Predictions of a model fitted to DFT for materials that may not exist (not first-principles results).

Q: What does ML-r²SCAN give for melt-quenched amorphous boron indium tungsten oxide (In/(B+In+W) = 0.39, W/(B+In+W) = 0.09) (remark: a learned potential made the glass)?
A: The εs is 9.5.

Q: What does ML-r²SCAN give for melt-quenched amorphous In-Te-S (33 at.% Te and 22 at.% S, balance In) (remark: a learned potential made the glass)?
A: The εs is 20.0.

Task: estimate the ML-r²SCAN result for melt-quenched amorphous S-Ta-Sb-As (16 at.% Ta, 9 at.% Sb and 9 at.% As, balance S) (remark: a learned potential made the glass).
Answer: εs 13.8

Q: What does ML-r²SCAN give for melt-quenched amorphous S-Sb-Se-Ti (32 at.% Sb, 19 at.% Se and 8 at.% Ti, balance S) (remark: a learned potential made the glass)?
A: The εs is 23.6.

Task: estimate the ML-r²SCAN result for melt-quenched amorphous CaLaON (38.3 at.% Ca, 14.2 at.% La, 23.8 at.% O and 23.8 at.% N) (remark: a learned potential made the glass).
Answer: εs 19.4

Task: estimate the ML-r²SCAN result for amorphous As18Ga19S45Ge18 (remark: a learned potential made the glass).
Answer: εs 12.5

Q: What does ML-r²SCAN give for melt-quenched amorphous indium zinc tungsten oxide (Zn/(In+Zn+W) = 0.14, W/(In+Zn+W) = 0.12) (remark: a learned potential made the glass)?
A: The εs is 17.2.

Task: estimate the ML-r²SCAN result for amorphous Ge13Se35Bi36S16 (remark: a learned potential made the glass).
Answer: εs 23.2

Q: What does ML-r²SCAN give for amorphous Al61Ti20Ta13Y6 oxide (remark: a learned potential made the glass)?
A: The εs is 13.7.

Q: What does ML-r²SCAN give for amorphous Si84Al16 oxynitride with 50% N (remark: a learned potential made the glass)?
A: The εs is 6.84.

Q: What does ML-r²SCAN give for melt-quenched amorphous tantalum zirconium hafnium germanium oxide (Zr/(Ta+Zr+Hf+Ge) = 0.32, Hf/(Ta+Zr+Hf+Ge) = 0.23, Ge/(Ta+Zr+Hf+Ge) = 0.1) (remark: a learned potential made the glass)?
A: The εs is 18.6.

Task: estimate the ML-r²SCAN result for melt-quenched amorphous zirconium lead lanthanum oxide (Pb/(Zr+Pb+La) = 0.19, La/(Zr+Pb+La) = 0.18) (remark: a learned potential made the glass).
Answer: εs 24.3

Task: estimate the ML-r²SCAN result for melt-quenched amorphous Zr-Ge-O (cation ratio Zr:Ge = 86:14) (remark: a learned potential made the glass).
Answer: εs 21.3

Q: What does ML-r²SCAN give for amorphous Al90B10 oxynitride with 30% N (remark: a learned potential made the glass)?
A: The εs is 8.6.

Task: estimate the ML-r²SCAN result for melt-quenched amorphous titanium tungsten silicon oxide (W/(Ti+W+Si) = 0.19, Si/(Ti+W+Si) = 0.08) (remark: a learned potential made the glass).
Answer: εs 20.9

Q: What does ML-r²SCAN give for melt-quenched amorphous yttrium hafnium phosphorus niobium oxide (Hf/(Y+Hf+P+Nb) = 0.33, P/(Y+Hf+P+Nb) = 0.22, Nb/(Y+Hf+P+Nb) = 0.1) (remark: a learned potential made the glass)?
A: The εs is 14.9.